Machine-learning estimates, not calculations

Compound & System & Method & Result \\
\hline
4H-SiC & As substituting for Si paired with Se replacing a C atom & ML-HSE06 & binding energy (positive if they attract) (As_Si(+1) + Se_C(+2) → As_Si–Se_C(+3)) -1.4 eV \\
baddeleyite-type HfO2 & nearest-neighbour pair of F occupying one O site and an interstitial K atom & ML-predicted HSE06 & complex binding energy for total charge 0 0.75 eV \\
wurtzite GaN & substitutional Al on the Ga sublattice next to substitutional Sr on the Ga sublattice & ML-HSE06 & binding energy (positive if they attract) (Fermi level at the conduction band's bottom) 0.08 eV \\